Surrogate-model predictions for possibly hypothetical materials.

- Mg3ScCu16C2N6 (Cmmm): ML-r2SCAN interband part of Im ε(ω) at a photon energy of 2 eV 8.9
- Sr4YZr2Zn3Pd6 (P2/m): ML-r2SCAN interband part of Im ε(ω) at a photon energy of 2 eV 12.8
- La2In15Ga12Cu8Pd6 (I4/m): ML-r2SCAN interband part of Im ε(ω) at a photon energy of 2 eV 26.5
- Zr4Sb3Au35 (R-3m): ML-r2SCAN interband part of Im ε(ω) at a photon energy of 2 eV 19.2
- LaRhAg3 (P21/m): ML-r2SCAN interband part of Im ε(ω) at a photon energy of 2 eV 18.5
- NZr8 (I4/mmm): ML-r2SCAN interband part of Im ε(ω) at a photon energy of 2 eV 20.3
- Ca4Ga2In (R-3m): ML-r2SCAN interband part of Im ε(ω) at a photon energy of 2 eV 16.0
- ZrMn11B (C2/m): ML-r2SCAN interband part of Im ε(ω) at a photon energy of 2 eV 24.0
- Y2IrGa6 (Pbam): ML-r2SCAN interband part of Im ε(ω) at a photon energy of 2 eV 25.4
- LaTi3 (Pmmn): ML-r2SCAN interband part of Im ε(ω) at a photon energy of 2 eV 27.3
- In5Ga2Sn (P-1): ML-r2SCAN interband part of Im ε(ω) at a photon energy of 2 eV 22.4
- La4Cu2Au5 (P2/m): ML-r2SCAN interband part of Im ε(ω) at a photon energy of 2 eV 10.4
- MnCo2Ni3 (Cmmm): ML-r2SCAN interband part of Im ε(ω) at a photon energy of 2 eV 25.3
- BaLi2 (Fm-3m): ML-r2SCAN interband part of Im ε(ω) at a photon energy of 2 eV 4.66
- Rh6In5Al (Cmmm): ML-r2SCAN interband part of Im ε(ω) at a photon energy of 2 eV 15.0
- Sc10Si3P3 (P-62m): ML-r2SCAN interband part of Im ε(ω) at a photon energy of 2 eV 16.1